compound  symmetry  case  functional  result
Nb4RhS8  P63/mmc, #194  (0001) facet  an ML model of the study of adsorption in HSE06 (starting from r2SCAN's structures)  adsorption energy E_ads of H at the HSE06 level -0.27 eV
Hf4N10Sc5  C2/m, #12  (010) facet  an ML model of the study of adsorption in HSE06+D4 (starting from r2SCAN's structures)  adsorption energy E_ads of CO calculated using HSE06 with the D4 dispersion correction -1.55 eV
Cu7Rh2  P-31m, #162  (10-10) facet  ML-RPBE  E_ads of OOH (RPBE) 3.48 eV
Pt4Ge  Cmmm  (221) surface  ML-RPBE  E_ads of OH (RPBE) 0.58 eV
CdK2Na2P2  R-3m, #166  (0001) facet  ML-RPBE  ΔE_C (RPBE) 4.44 eV
BaN2Ta  P21/m, #11  (012) facet  ML-RPBE  E_ads of OH (RPBE) -2.02 eV
Ag2Al3Ba10Zn5  P-6m2, #187  (11-22) facet  ML-RPBE  E_ads of OH (RPBE) -1.90 eV
Co19Ho6Mn5  R-3m, #166  (10-11) facet  ML-RPBE  ΔE_O (RPBE) -1.69 eV